Approximate values from a learned model for real and hypothetical materials:

ML-r2SCAN+rVV10 gives amorphous Ta84Ti16 oxide (remark: a learned potential made the glass) an energy of formation ΔEf of -3.1 eV per atom.
ML-r2SCAN+rVV10 predicts that melt-quenched amorphous Ga0.51Bi0.49O1.5 (remark: a learned potential made the glass) has an energy of formation ΔEf of -1.6 eV per atom.
ML-r2SCAN+rVV10 predicts that melt-quenched amorphous Si0.62Bi0.21Hf0.17OxNy (N/(N+O) = 0.23) (remark: a learned potential made the glass) has an energy of formation ΔEf of -2.4 eV per atom.
ML-DFT-r2SCAN gives a-B17Bi8Nb75 (remark: a learned potential made the glass) an energy of formation ΔEf of 0.0 eV per atom.
ML-r2SCAN+rVV10 gives amorphous Si51In39Ti10 oxide (remark: a learned potential made the glass) an energy of formation ΔEf of -2.6 eV per atom.
ML-r2SCAN+rVV10 predicts that melt-quenched amorphous Al0.49Si0.39Ba0.12OxNy (N/(N+O) = 0.56) (remark: a learned potential made the glass) has an energy of formation ΔEf of -2.0 eV per atom.
ML-r2SCAN+rVV10 gives melt-quenched amorphous Zn0.43Si0.41B0.16O1.49 (remark: a learned potential made the glass) an energy of formation ΔEf of -2.4 eV per atom.
ML-r2SCAN+rVV10 gives amorphous Hf59Mg21Ni20 oxide (remark: a learned potential made the glass) an energy of formation ΔEf of -3.3 eV per atom.
ML-DFT-r2SCAN predicts that a-B15Co80P5 (remark: a learned potential made the glass) has an energy of formation ΔEf of 0.0 eV per atom.
ML-r2SCAN+rVV10 predicts that melt-quenched amorphous Ti0.58Hf0.31Mg0.11O1.89 (remark: a learned potential made the glass) has an energy of formation ΔEf of -3.4 eV per atom.
ML-DFT-r2SCAN gives melt-quenched amorphous Co76Mo9N15 (remark: a learned potential made the glass) an energy of formation ΔEf of 0.1 eV per atom.
ML-r2SCAN+rVV10 gives amorphous S17Se83 (remark: a learned potential made the glass) an energy of formation ΔEf of 0.1 eV per atom.
ML-r2SCAN+rVV10 gives amorphous Se54Ge21Nb22Zr3 oxide (remark: a learned potential made the glass) an energy of formation ΔEf of -1.7 eV per atom.
ML-r2SCAN+rVV10 predicts that melt-quenched amorphous Hf0.87Al0.13OxNy (N/(N+O) = 0.43) (remark: a learned potential made the glass) has an energy of formation ΔEf of -2.8 eV per atom.
ML-DFT-r2SCAN gives amorphous Mo49Pt25Zr21Cu5 (remark: a learned potential made the glass) an energy of formation ΔEf of -0.1 eV per atom.
ML-DFT-r2SCAN predicts that melt-quenched amorphous B55Lu45 (remark: a learned potential made the glass) has an energy of formation ΔEf of -0.4 eV per atom.